Surrogate-model predictions

Task: estimate the estimated r2SCAN+rVV10 result for tetragonal ZrAl$_{3}$(001) grown on tetragonal TaO$_{2}$(100).
Answer: work of separation W$_{sep}$ 1.97 J m⁻²

Task: estimate the estimated r2SCAN+rVV10 result for monoclinic CuAl(10$\bar{1}$) grown on cubic TbHg(110).
Answer: work of separation W$_{sep}$ 2.32 J m⁻²

Q: What does estimated r2SCAN+rVV10 give for Pnma ZrGe(010) on Pbcn W2C(010)?
A: The work of separation W$_{sep}$ is 4.2 J m⁻².

Task: estimate the estimated r2SCAN+rVV10 result for cubic NaH(100) grown on hexagonal YCuO$_{2}$(10$\bar{1}$0).
Answer: work of separation W$_{sep}$ 0.67 J m⁻²

Q: What does estimated r2SCAN+rVV10 give for cubic BaSnO$_{3}$(110) grown on tetragonal NdOBr(001)?
A: The work of separation W$_{sep}$ is 0.72 J m⁻².

Q: What does estimated r2SCAN+rVV10 give for Pm-3m TmIn3(100) on Fm-3m Rh(111)?
A: The work of separation W$_{sep}$ is 3.71 J m⁻².

Q: What does estimated r2SCAN+rVV10 give for cubic BaF$_{2}$(111) grown on trigonal MgBe$_{2}$N$_{2}$(0001)?
A: The work of separation W$_{sep}$ is 0.56 J m⁻².

Q: What does estimated r2SCAN+rVV10 give for hexagonal Al$_{5}$C$_{3}$N(0001) grown on cubic ZnGa$_{2}$O$_{4}$(111)?
A: The work of separation W$_{sep}$ is 2 J m⁻².

Q: What does estimated r2SCAN+rVV10 give for R-3c Ti2O3(11-20) on P63/mmc MnTe(10-10) (remark: this method failed a lab check: work of separation)?
A: The work of separation W$_{sep}$ is 0.71 J m⁻².

Task: estimate the estimated r2SCAN+rVV10 result for cubic Pd$_{3}$Sn(100) grown on cubic MgSe$_{2}$(100) (remark: this method failed a lab check: work of separation).
Answer: work of separation W$_{sep}$ 1.65 J m⁻²

Q: What does estimated r2SCAN+rVV10 give for tetragonal Mo$_{5}$Si$_{3}$(100) grown on rhombohedral Fe$_{2}$O$_{3}$(10$\bar{1}$1) (remark: this method failed a lab check: work of separation)?
A: The work of separation W$_{sep}$ is 3.35 J m⁻².

Q: What does estimated r2SCAN+rVV10 give for hexagonal Sc$_{5}$Si$_{3}$(10$\bar{1}$0) grown on rhombohedral RbYS$_{2}$(10$\bar{1}$4) (remark: this method failed a lab check: work of separation)?
A: The work of separation W$_{sep}$ is 1.01 J m⁻².

Task: estimate the estimated r2SCAN+rVV10 result for SiC(100) [F$\bar{4}$3m] grown on cubic TiPtGe(100).
Answer: work of separation W$_{sep}$ 4.64 J m⁻²

Task: estimate the estimated r2SCAN+rVV10 result for hexagonal Nb$_{2}$AlC(0001) grown on tetragonal NbIr(110).
Answer: work of separation W$_{sep}$ 5.38 J m⁻²

Q: What does estimated r2SCAN+rVV10 give for cubic Cu(100) grown on trigonal CaMg$_{2}$Bi$_{2}$(0001) (remark: this method failed a lab check: work of separation)?
A: The work of separation W$_{sep}$ is 1.53 J m⁻².

Task: estimate the estimated r2SCAN+rVV10 result for cubic HoTl(110) grown on cubic ScAuSn(110) (remark: this method failed a lab check: work of separation).
Answer: work of separation W$_{sep}$ 2.21 J m⁻²

Task: estimate the estimated r2SCAN+rVV10 result for cubic GaP(110) grown on monoclinic MgV$_{2}$O$_{6}$(001).
Answer: work of separation W$_{sep}$ 0.58 J m⁻²

Task: estimate the estimated r2SCAN+rVV10 result for Pa-3 CuS2(100) on Fm-3m Ir(100).
Answer: work of separation W$_{sep}$ 2.8 J m⁻²

Q: What does estimated r2SCAN+rVV10 give for hexagonal Mn$_{5}$Ge$_{3}$(10$\bar{1}$0) grown on cubic MgPd(110)?
A: The work of separation W$_{sep}$ is 2.27 J m⁻².

Task: estimate the estimated r2SCAN+rVV10 result for I41/amd Mo2N(001) on Pm-3m NbO(100).
Answer: work of separation W$_{sep}$ 4.88 J m⁻²

Q: What does estimated r2SCAN+rVV10 give for cubic Cu(100) grown on rhombohedral RbTbSe$_{2}$(10$\bar{1}$4) (remark: this method failed a lab check: work of separation)?
A: The work of separation W$_{sep}$ is 0.93 J m⁻².

Task: estimate the estimated r2SCAN+rVV10 result for tetragonal V$_{3}$B$_{2}$(100) grown on trigonal Ag$_{2}$F(01$\bar{1}$1).
Answer: work of separation W$_{sep}$ 2.98 J m⁻²

Q: What does estimated r2SCAN+rVV10 give for hexagonal Sc$_{2}$O$_{2}$S(0001) grown on trigonal CaMg$_{2}$Bi$_{2}$(0001)?
A: The work of separation W$_{sep}$ is 0.71 J m⁻².

Task: estimate the estimated r2SCAN+rVV10 result for hexagonal Ti$_{5}$Si$_{3}$(10$\bar{1}$0) grown on orthorhombic WP$_{2}$(010).
Answer: work of separation W$_{sep}$ 3.34 J m⁻²